Surrogate-model predictions for real and hypothetical materials.

| Formula | Symmetry | System | Theory | Remark | Result |
|---|---|---|---|---|---|
| Sm4Zr4ScIn | R-3, no. 148 | - | ML-r2SCAN meta-GGA | 4f levels left out | predicted band gap 0.00 eV |
| C22H16O2 | Pc, no. 7 | - | ML-r2SCAN+rVV10 | - | mean electron effective mass 4.9 electron masses |
| monolayer Bi2Se3 on Co(10-10) | - | - | ML-r2SCAN+rVV10 | - | unrelaxed work of separation 3.24 J/m² |
| monolayer TiS3 on TiN(100) | - | - | ML-r2SCAN+rVV10 | - | unrelaxed work of separation 1.15 J/m² |
| SrSb2O6(10-11) (P-31m)/ScAlN2(100) (Pmc21) [wurtzite (11-20)] stack | - | - | ML-r2SCAN+rVV10 | this method failed a lab check | work of separation 2.23 J/m² |
| KTmZrSe4 | P-1, no. 2 | (111) facet, from the bulk band edges | ML-r2SCAN+rVV10 | 4f levels left out | ionization potential 5.08 eV |
| amorphous Al0.7Nb0.3O1.8 on monolayer WSe2 | - | - | ML-r2SCAN with hybrid band edges | a learned potential made the glass; this method failed a lab check | electron barrier 0.44 eV |
| Y9Al3In8C14 | Pm-3m, no. 221 | - | ML-r2SCAN meta-GGA | - | mean linear thermal expansion at 300 K 9.2 ppm/K |
| Tb7SmGdY7O24 | C2, no. 5 | at 300 K | ML-r2SCAN meta-GGA | - | isotopically pure lattice thermal conductivity 10.3 W/(m K) |
| Rb16Ni7Sb4Pd14S35 | P-1 | - | ML-rev-vdW-DF2 | - | formation energy -0.71 eV per atom |
| La2PdSb | Cmcm, no. 63 | - | ML-r2SCAN+rVV10 | - | plasma frequency 2.49 eV |
| film of GaS(0001) (P63/mmc) on PbBr2(001) (Pnma) | - | - | ML-r2SCAN+rVV10 with HSE06 band edges | - | valence offset (film less substrate) 0.72 eV |
| BaInReO6 | P-31c, no. 163 | - | ML-r2SCAN meta-GGA | - | shear modulus 31.0 GPa |
| TlMnO(NbO4) | I4122, no. 98 | (110) facet | ML-r2SCAN+U | - | ionization potential 5.61 eV |
| GeV2I6 | P-31m, no. 162 | - | ML-r2SCAN+rVV10, quasi-harmonic to first order | - | mean linear thermal expansion at 300 K by r2SCAN 20.5 10⁻⁶/K |
| CuCd2InSe4 | I-42m, no. 121 | (100) facet | an ML model of the study of adsorption in HSE06+D4 (starting from r2SCAN's structures) | - | adsorption energy of F by HSE06+D4 0.31 eV |
| stack of two RbF(H2O)2 monolayers | - | - | ML-r2SCAN+rVV10 | this method failed a lab check | work of separation 0.551 J/m² |
| ScTa2C2 | C2/c, no. 15 | (110) facet | ML-r2SCAN meta-GGA | - | surface energy 2.53 J/m² |
| Cs3CaCl5 | Ibam, no. 72 | - | ML-HSE06 hybrid DFT | - | predicted band gap 6.26 eV |
| KRbTe2Pt | Immm, no. 71 | (010) facet | ML-r2SCAN+rVV10 | - | surface energy 0.43 J/m² |
| CaZnAs | P63/mmc | (10-14) surface | ML-r2SCAN meta-GGA | - | work function 3.38 eV |
| Ba0.5Sr0.5TiO3/LaAl0.5Lu0.5O3 interface grown on LaInO3(001) | - | - | an ML model of a dielectric-dependent hybrid + SOC | this method failed a lab check | hole barrier from the first layer into the second 0.22 eV |
| amorphous Si0.65Y0.2Ti0.15O1.9 | - | - | ML-r2SCAN+rVV10 | a learned potential made the glass | Young's modulus 76 GPa |
| Cu3Y on top of a-HfO2 | - | - | ML-r2SCAN meta-GGA | a learned potential made the glass; this method failed a lab check | effective work function 3.46 eV |